- Gd₂Sc₃HgO₁₂ (space group #7), vacant oxygen site: ML-r²SCAN with HSE06 band edges (remark: further charges may be stable) transition level above valence band (+1/0) 1.00 eV